crystal & space group & functional & predicted least direct gap [eV] \\
\hline
LiLuBr4 & P2/c & ML-r2SCAN+rVV10 & 4.59 \\
monoclinic HgSrO$_2$ & C2/m & ML-r2SCAN+U & 2.92 \\
orthorhombic SbO$_3$Cl & Cmc2$_1$ & ML-HSE06+D3 & 3.50 \\
triclinic Tl$_2$BiTe$_2$BrF$_6$ & P$\bar{1}$ & ML-hybrid DFT (HSE06) & 2.82 \\
TaNbCuO5F2 & P-1 & ML-DFT (r2SCAN) & 1.69 \\
Ba2Cu2GeTe2 & C2/c & ML-hybrid DFT (HSE06) & 0.99 \\
monoclinic GaVSe$_2$O$_8$ & P2$_1$/c & ML-r2SCAN+U+rVV10 & 2.97 \\
tetragonal ScHf$_3$N$_5$ & I$\bar{4}$ & ML-r2SCAN+rVV10 & 1.25 \\